Machine-learning estimates, not calculations

Formula, Method, Work of separation W_sep [J/m2]
Mo3Ge (100)/AlTi4N3 (0001) stack, estimated r2SCAN+rVV10, 4.9
Fm-3m Li2S(111) on Pnma BaCl2(001), estimated r2SCAN+rVV10, 0.4
I4/mmm TiGa3(001) on Fd-3m YIr2(100), estimated r2SCAN+rVV10, 4.2
Hf3Al3C5 (0001)/BaMoO3 (111) stack, estimated r2SCAN+rVV10, 2.9